Estimated by a model fitted to DFT

We ran surrogate r2SCAN+rVV10 on ErAuSn(110) with a copper niobium sulfide (110) overlayer and found that its separation work is 1.44 J/m^2.